These notes report only estimates from a machine-learned model of what the named methods would give, not calculations or measurements. Some random noise has been added.

We report the ML-predicted hybrid DFT (HSE06) incremental interstitial binding energy for a single N interstitial trapped by the vacancy-centred Te2V cluster in α-germanium (remark: all defects neutral) as 2.1 eV.
With exchange and correlation described by ML-predicted hybrid DFT (HSE06), the binding energy of the complex for neutral pair from neutral constituents (positive = bound) for the Pt_Si-Cr_i associate in zinc-blende SiGe (F-43m, #216, an ordered alloy) is 1.8 eV.
If you need the overall cluster binding energy (all species neutral, positive when more stable than the fully separated parts) for the vacancy-dopant cluster SnAs2V in elemental silicon, ML-predicted hybrid DFT (HSE06) gives about 4.4 eV.
Within ML-predicted hybrid DFT (HSE06), the total neutral-cluster binding energy for the NSn2V complex in diamond-cubic Ge (Fd-3m) comes to 3.0 eV.
Checked the ML-predicted hybrid DFT (HSE06) complex binding energy for neutral defects (positive means attraction) for Sb on Si's site next to Sn on Si's site in zinc-blende SiGe (F-43m, an ordered alloy) and got 0.48 eV.
Next is Pd on Si's site next to interstitial vanadium in zinc-blende SiGe (F-43m, an ordered alloy), where ML-predicted hybrid DFT (HSE06) puts the binding energy (positive if they attract) (between neutral defects) at 1.6 eV.
We report the ML-predicted hybrid DFT (HSE06) binding energy (positive if they attract) (between neutral defects) for an yttrium–zinc defect pair (Y_Ge–Zn_Si) in zinc-blende Si₀.₅Ge₀.₅ (F4̄3m, an ordered alloy) as 1.7 eV.
Using ML-predicted hybrid DFT (HSE06), we find that the total neutral-cluster binding energy for a vacancy decorated with three B on adjacent substitutional sites in α-Ge is about 0.02 eV.
The table lists the ML-predicted hybrid DFT (HSE06) binding energy (positive if they attract) (between neutral defects) for the Au-Hf pair (Au_{i}–Hf_{Ge}) in zinc-blende SiGe (ordered alloy) as 2.65 eV.
The ML-predicted hybrid DFT (HSE06) result for the incremental binding energy (separate cluster and interstitial minus the combined complex, all neutral) of an interstitial Mo atom bound to a dopant-vacancy complex of composition Se2V in diamond-cubic germanium (Fd-3m) is 2.19 eV.
In ML-predicted hybrid DFT (HSE06), the cluster binding energy (isolated neutral vacancy and dopants minus the neutral cluster) associated with a single Al3SV defect in diamond cubic Si (Fd-3m) is 6.57 eV.
Using ML-predicted hybrid DFT (HSE06), we find that the E_bind (neutral defects, positive means attraction) for the rhenium–yttrium complex (Re_Ge–Y_Ge) in zincblende SiGe (modeled as an ordered alloy) is 1.3 eV.
With ML-predicted hybrid DFT (HSE06), the incremental binding energy (separate cluster and interstitial minus the combined complex, all neutral) for a vacancy with four Zn on neighbouring lattice sites in Ge (germanium) with an extra Nb atom between lattice sites attached is about 2.3 eV.
ML-predicted hybrid DFT (HSE06) binding energy (positive if they attract) (between neutral defects) for the Si vacancy complexed with an O substitutional on Ge in zincblende SiGe (ordered alloy phase): about 1.78 eV.
The value we adopt for the ML-predicted hybrid DFT (HSE06) binding energy Eb for neutral pair from neutral constituents (positive if bound) of As at a substitutional site paired with Ni at a substitutional site in diamond cubic Si (Fd-3m, cubic) is about 1.5 eV.
